Estimates, from a fitted model

# ML-estimated band gap [eV]; ML-estimated shear modulus [GPa]; ML-estimated melting point [K]; ML-estimated heat conductivity [W/(m K)]; ML-estimated bulk modulus [GPa]
Ge₁₀Te₈PdSe₃: 0.56 19.8 785 0.76 40.9
Cu₀.₄₂Bi₁.₉₆Sb₀.₀₄Se₃: 0.63 17.1 931 0.66 42.1
FeLaClO₂: 2.44 37.1 1557 2.29 81
Sr3Al4O9: 5.93 42.9 2046 2.99 96
As₂C₁₀.₂O₁.₈Se₂F₂₁: 3.98 4.54 328 1.11 9.4
Sr2MgSO6: 6.14 72 1712 3.39 125
LiLaTe₂: 1.84 18.8 1496 1.35 33.8
Li₁.₃₅Mn₃Ni₁.₆₅O₈: 1.50 67 1555 4.21 141
Nd₃Tl₂In₉Te₂₁: 0.76 14.8 1012 0.437 28.9
Cs₂Hg₃Cl₈: 3.77 7.2 575 0.391 15.6
PrAg₂.₉₇Cu₀.₀₃S₃: 1.80 19.8 1254 0.454 58
Sc₄GdSeClO₈: 4.52 53 1958 2.36 125
Al₀.₃In₁.₇HgSe₄: 1.54 17.0 1142 0.94 35.6
AlBiSI₄: 1.70 7.1 667 0.429 14.0
La₀.₀₆Ba₁.₉₄Ge (Pnma): 0.55 12.0 1265 0.54 24.5
Nd₀.₈Ce₇.₂Bi₂S₁₅: 1.37 32.2 1778 0.69 69
Fe3Bi7Br0.4Cl0.6O13: 1.76 25.6 1218 1.34 60
Na₂Ru₆O₁₃: 0.25 60 1455 5.3 164
ZnO₀.₉S₀.₁: 2.93 42.4 1931 11.2 129
Ba₄As₃: 0.71 18.0 1597 0.78 34.8
Rb₀.₅Cs₀.₅ClO₂F₂: 6.96 6.0 408 0.61 12.6
Al₀.₃₄Ga₁.₅₂In₀.₀₇Fe₀.₀₇O₃: 4.31 80 1855 6.3 190
TlIn0.9Ga0.1Se2 (I4/mcm): 1.40 14.8 1011 0.475 25.4
Cu₀.₂Ag₀.₈AsPbS₃: 1.65 13.3 808 0.373 31.4